According to ML-r2SCAN+rVV10 with HSE06 band edges, V(Se) in KYMg₄Se₄S₂ (P-3m1) (under the most favorable growth conditions for the defect) (remark: further charges may be stable) has a formation energy with Fermi level in mid gap of 0.68 eV. According to ML-DFT-r2SCAN, monoclinic Y₂MoO₆ has a shear modulus of 55 GPa. According to ML-DFT-r2SCAN, the interface between largely disordered Be₃Ga and a-ZrO₂ (remark: a learned potential made the glass; this method failed a lab check) has an effective work function of 3.68 eV. According to ML-r2SCAN with HSE06's shift, a-Ge₀.₈₅Zn₀.₁₁Si₀.₀₄O₁.₈₉ (remark: a learned potential made the glass; this method failed a lab check) has a predicted Tauc gap of 4.47 eV. According to ML-DFT-r2SCAN, a film of ZrRu on InAlP₂(001) has an interface energy of 0.28 J/m². At the ML model of the study of adsorption in HSE06 (starting from r2SCAN's structures) level, a (210) slab of RuRhB₂ (P2₁/m) shows an adsorption energy of NH3 by HSE06 of -1.19 eV. At the ML-DFT-r2SCAN level, Y₅Ru₂ (C2/c) shows a plasma frequency of 1.79 eV. At the ML-DD-r2SCANH with spin-orbit coupling level, K₄BaSr₃As₄O₁₂ (P3) shows a predicted band gap of 6.22 eV. According to ML-r2SCAN+U, güggenite (Cu₂MgO₃) (calculated at 300 K) has an isotopically pure lattice thermal conductivity of 17.8 W/(m K). At the ML-DD-RSH-CAM with spin-orbit coupling level, BaCa₂HgF₈ (R3m) shows a predicted band gap of 8.20 eV. At the ML-DFT-r2SCAN level, a (010) slab of Ca₉Cd₄Sn₂P₆ (P2₁/m) shows a work function of 3.28 eV. According to ML-DFT-HSE06, SrLa₂Si₂ (P4/mbm) has a predicted band gap of 0.00 eV. At the ML-DFT-r2SCAN level, crystalline Mo3Mg on amorphous ZrO2 (remark: a learned potential made the glass; this method failed a lab check) shows an effective work function of 3.75 eV. According to ML-r2SCAN+rVV10, a-Sb₀.₅₄Te₀.₂₄P₀.₁₅In₀.₀₇ (remark: a learned potential made the glass) has a formation energy of 0.05 eV/atom. At the ML-DFT-r2SCAN level, a-Si₀.₄₁Zr₀.₃₂Ti₀.₂₇Ox (remark: a learned potential made the glass) shows a static dielectric constant of 12.2. According to ML-DFT-HSE06, CsLaP₄O₁₂ (P-1) has a predicted band gap of 7.56 eV. According to ML-DFT-r2SCAN, Mo31Ni5Al4 (P4/nmm) has a bulk modulus of 245 GPa. At the ML-DFT-r2SCAN level, Ni₃(N₂H₄)₂(N₃)₆ (P2₁/c) shows a mean electron mass of 10.3 electron masses. According to ML-DFT-r2SCAN, amorphous SiO2/HfO2 with an oxide layer of Po (remark: a learned potential made the glass; this method failed a lab check; the HfO2 is largely crystalline) has a threshold shift of -0.844 V. According to ML-r2SCAN+rVV10, a (10-13) slab of AlTi₄N₃ MAX phase has a surface energy of 2.49 J/m². According to ML-r2SCAN with HSE06 band edges, a film of Zr₂Ag on SiGe(100) (remark: this method failed a lab check) has an electron barrier of 0.45 eV. According to ML-r2SCAN+rVV10, double-layer NbS₂I₂ (remark: this method failed a lab check) has a work of separation of 0.225 J/m². At the ML-DFT-r2SCAN level, La₂Mo₃O₁₂ (P-42₁m) shows an energy of formation of -2.73 eV per atom. At the ML-DFT-HSE06 level, Bi₂NiPdO₆ (P2₁/c) shows an electronic permittivity of 8.1.